# Learned estimates of DFT results for real and hypothetical materials

## SmSc2N3 (P-1)
ML-r2SCAN meta-GGA results
remark: 4f levels left out
predicted E_gap: 0.49 eV

## BiNbO4 (No. 13)
ML-DD-r2SCANH with spin-orbit coupling results
predicted E_gap: 3.60 eV

## Pb4(CO3)Cl6·H2O (P21/m), (10-2) surface, from the bulk band edges
ML-HSE06 hybrid DFT results
ionization potential: 7.28 eV

## BiMg2O2(PO4) (Fmm2)
ML-r2SCAN and HSE06 results
optical permittivity ε_opt: 3.32

## Ga2AlCrO6 (R3), Ga on Al's site
ML-HSE06 hybrid DFT results
remark: further charges may be stable
charge-state transition level (+/0) referenced to the VBM: 0.36 eV

## β-Al0.5In0.25Ga1.25O3/β-AlIn0.25Ga0.75O3 heterojunction on a (001) β-Al0.5Ga1.5O3 substrate
an ML model of a dielectric-dependent hybrid+SOC results
remark: this method failed a lab check
barrier height for electrons going from β-Al0.5In0.25Ga1.25O3 to β-AlIn0.25Ga0.75O3: 0.35 eV

## ScZrHgB3 (No. 164)
ML-r2SCAN meta-GGA results
predicted E_gap: 0.00 eV

## UZnAsN (No. 166)
ML-r2SCAN meta-GGA results
remark: without LO-TO splitting
ω_max(Γ): 488 cm⁻¹